Estimates for ideal, clean interfaces

crystal  functional  work of separation W_sep [J/m^2]
I4/mcm pentamolybdenum trisilicide (100) deposited on Fm-3m palladium(111)  ML-predicted r2SCAN+rVV10  4.58